# Learned estimates of DFT results for materials that may not exist

Ca7Cu23Ni2Pt6 in I4/mmm, #139 / ML-r²SCAN / ratio of absorption cross-section to particle volume for a small sphere suspended in water at wavelengths of 700 to 1350 nm 5.04 μm²/μm³
LaPd2GaP in P4/nmm, #129 / ML-r²SCAN / ratio of absorption cross-section to particle volume for a small sphere suspended in water at wavelengths of 700 to 1350 nm 8.29 μm²/μm³
BaScRh2 in P4/mmm, #123 / ML-r²SCAN / ratio of absorption cross-section to particle volume for a small sphere suspended in water at wavelengths of 700 to 1350 nm 6.42 μm²/μm³
VFe9In2 in P4/mmm / ML-r²SCAN / ratio of absorption cross-section to particle volume for a small sphere suspended in water at wavelengths of 700 to 1350 nm 3.95 μm²/μm³
La2Ga9NiPt5 in Cmmm / ML-r²SCAN / ratio of absorption cross-section to particle volume for a small sphere suspended in water at wavelengths of 700 to 1350 nm 5.44 μm²/μm³
YZrPt4Ga2 in P4/mmm / ML-r²SCAN / ratio of absorption cross-section to particle volume for a small sphere suspended in water at wavelengths of 700 to 1350 nm 5.24 μm²/μm³
Cs2La12Te11C17 in I-4m2 / ML-r2SCAN+rVV10 / ratio of absorption cross-section to particle volume for a small sphere suspended in water at wavelengths of 700 to 1350 nm 8.26 μm²/μm³
Ca3Al2CuGe4 in Fmm2, #42 / ML-r²SCAN / ratio of absorption cross-section to particle volume for a small sphere suspended in water at wavelengths of 700 to 1350 nm 6.33 μm²/μm³
ScNbCr4 in F-43m, #216 / ML-r²SCAN / ratio of absorption cross-section to particle volume for a small sphere suspended in water at wavelengths of 700 to 1350 nm 2.61 μm²/μm³
La2CoPd in Amm2, #38 / ML-r²SCAN / ratio of absorption cross-section to particle volume for a small sphere suspended in water at wavelengths of 700 to 1350 nm 4.72 μm²/μm³
CsMg2Au4 in P4/mmm, #123 / ML-r²SCAN / ratio of absorption cross-section to particle volume for a small sphere suspended in water at wavelengths of 700 to 1350 nm 5.40 μm²/μm³
Ba2Yb6In9Au in P422, #89 / ML-r²SCAN / ratio of absorption cross-section to particle volume for a small sphere suspended in water at wavelengths of 700 to 1350 nm 4.93 μm²/μm³
Mg2PdGa2 in C2/m, #12 / ML-r²SCAN / ratio of absorption cross-section to particle volume for a small sphere suspended in water at wavelengths of 700 to 1350 nm 3.33 μm²/μm³
Ti3Co4Cu in I4/mmm / ML-r²SCAN / ratio of absorption cross-section to particle volume for a small sphere suspended in water at wavelengths of 700 to 1350 nm 3.65 μm²/μm³
Ta4GeAsRu6 in Imm2 / ML-r²SCAN / ratio of absorption cross-section to particle volume for a small sphere suspended in water at wavelengths of 700 to 1350 nm 2.65 μm²/μm³
La8Zr2Co3Pd in Pm, #6 / ML-r²SCAN / ratio of absorption cross-section to particle volume for a small sphere suspended in water at wavelengths of 700 to 1350 nm 4.28 μm²/μm³